C₆H₁₅NO₈ (space group P2₁) / ML-HSE06 / static relative permittivity 4.37